Neural-network predictions for real and hypothetical materials (not calculations).

With ML-r2SCAN+rVV10, we obtain for rhombohedral Ni₃S₂(101̄1) on cubic HfN(100) (remark: this method failed a lab check) a work of separation of 2.20 J/m².
Calculations on tetragonal Mo₅Si₃(110) on trigonal BaMg₂Sb₂(0001) with ML-r2SCAN+rVV10 (remark: this method failed a lab check) yield a work of separation of 1.87 J/m².